| formula | functional | remark | work of separation [J/m²] |
|---|---|---|---|
| InOCl homobilayer | ML-r²SCAN+rVV10 | this method failed a lab check | 0.211 |
| ZrTe$_{5}$ homobilayer | ML-r²SCAN+rVV10 | this method failed a lab check | 0.270 |
| MgBTe$_{3}$ homobilayer | ML-r²SCAN+rVV10 | this method failed a lab check | 0.277 |
| NbPtS$_{5}$ homobilayer | ML-r²SCAN+rVV10 | this method failed a lab check | 0.339 |
| YPS$_{4}$ homobilayer | ML-r²SCAN+rVV10 | this method failed a lab check | 0.217 |
| CuC$_{2}$NAs$_{2}$Br homobilayer | ML-r²SCAN+rVV10 | this method failed a lab check | 0.260 |
| PdSeS homobilayer | ML-r²SCAN+rVV10 | this method failed a lab check | 0.413 |
| Au$_{2}$S homobilayer | ML-r²SCAN+rVV10 | this method failed a lab check | 0.357 |
| FeBr$_{3}$ homobilayer | ML-r²SCAN+rVV10 | this method failed a lab check | 0.202 |
| bilayer Ta2Pt3S5 | ML-r²SCAN+rVV10 | this method failed a lab check | 0.401 |
| InI$_{2}$ homobilayer | ML-r²SCAN+rVV10 | this method failed a lab check | 0.179 |
| TiSe$_{2}$ homobilayer | ML-r²SCAN+rVV10 | this method failed a lab check | 0.329 |
| VTe$_{2}$ homobilayer | ML-r²SCAN+rVV10 | this method failed a lab check | 0.361 |
| HfZrS$_{6}$ homobilayer | ML-r²SCAN+rVV10 | this method failed a lab check | 0.325 |
| TaFeTe$_{4}$ homobilayer | ML-r²SCAN+rVV10 | this method failed a lab check | 0.360 |
| TbTe$_{3}$ homobilayer | ML-r²SCAN+rVV10 | this method failed a lab check | 0.388 |
| TaCo$_{2}$Te$_{2}$ homobilayer | ML-r²SCAN+rVV10 | this method failed a lab check | 0.378 |
| ZrNbS$_{4}$ homobilayer | ML-r²SCAN+rVV10 | this method failed a lab check | 0.328 |
| bilayer AcSe3 | ML-r²SCAN+rVV10 | this method failed a lab check | 0.324 |
| TiBr$_{2}$ homobilayer | ML-r²SCAN+rVV10 | this method failed a lab check | 0.201 |
| NbTe$_{2}$ homobilayer | ML-r²SCAN+rVV10 | this method failed a lab check | 0.452 |
| Pd$_{5}$BiI$_{2}$ homobilayer | ML-r²SCAN+rVV10 | this method failed a lab check | 0.418 |
| bilayer ScOBr | ML-r²SCAN+rVV10 | this method failed a lab check | 0.213 |
| CrAg$_{2}$Se$_{4}$ homobilayer | ML-r²SCAN+rVV10 | this method failed a lab check | 0.347 |